crystal  symmetry  case  functional  remark  result
tellurium dioxide (100)–rhenium(0001) interface  -  -  ML-r2SCAN+rVV10 with HSE06 band edges  -  n-type Schottky barrier 2.16 eV
TlScSeS  Imm2  -  ML-r2SCAN+rVV10  -  shear modulus 26.7 GPa
Ni5SnO4(AlO3)2  Pnma  -  ML-r2SCAN+U  -  bulk modulus 189 GPa
amorphous Zr54Hf19Si18Ti9 oxide  -  -  ML-r2SCAN+rVV10  a learned potential made the glass  ρ 5.55 g cm⁻³
face-centered cubic platinum  -  La at infinite dilution  ML-DFT (r2SCAN)  -  solution energy relative to the elemental solute -2.50 eV
ML WSSe (S side down)/HfSiS  -  -  ML-r2SCAN+rVV10 with HSE06 band edges  this method failed a lab check  n-type Schottky barrier 0.79 eV
melt-quenched amorphous Si0.54Hf0.32Y0.14OxNy (N/(N+O) = 0.36)  -  -  ML-r2SCAN+rVV10  a learned potential made the glass  formation energy E_f -2.58 eV per atom
yttrium diboride/indium arsenide (100) stack  -  -  ML-r2SCAN with HSE06 band edges  this method failed a lab check  n-type Schottky barrier -0.54 eV
CaBi2/AlGaN2(10-10) stack  -  -  ML-DFT (r2SCAN)  -  interfacial energy γ 0.70 J/m²
amorphous Ga45Ta29Sn26 oxide  -  -  ML-r2SCAN+rVV10  a learned potential made the glass  ρ 6.50 g cm⁻³
WNi4/indium arsenide (100) stack  -  -  ML-r2SCAN with HSE06 band edges  this method failed a lab check  n-type Schottky barrier -0.30 eV
YRhGe  Cmcm  -  ML-DFT (r2SCAN)  -  room-temperature resistivity 39.6 uOhm cm
CaPd2Au  R-3m  -  ML-DFT (r2SCAN)  -  shear modulus 40.4 GPa
monolayer SnO on RuAl(110)  -  -  ML-r2SCAN+rVV10  -  unrelaxed work of separation W_sep 2.01 J/m²
hexagonal manganese arsenide (10-11) contact to rhombohedral ScAlCO(10-11)  -  -  ML-r2SCAN+rVV10 with HSE06 band edges  this method failed a lab check  n-type Schottky barrier 0.61 eV
PdIrAs2 (3 1 0)  Cmcm  -  ML-DFT (PBEsol)  -  E_vac − E_F 4.90 eV